## melt-quenched amorphous Te54Se22Si19Sb5
ML-r2SCAN+D3 results
remark: a learned potential made the glass
ΔEf: -0.07 eV per atom

## melt-quenched amorphous Sc2O3–SiO2–TiO2 (32.5 mol% Sc2O3, 58.3 mol% SiO2, 9.3 mol% TiO2)
ML-r2SCAN meta-GGA results
remark: a learned potential made the glass
ΔEf: -3.27 eV per atom

## amorphous As62Al25Ta13 oxide
ML-r2SCAN meta-GGA results
remark: a learned potential made the glass
ΔEf: -2.35 eV per atom

## amorphous As oxynitride with 20% N
ML-r2SCAN meta-GGA results
remark: a learned potential made the glass
ΔEf: -1.47 eV per atom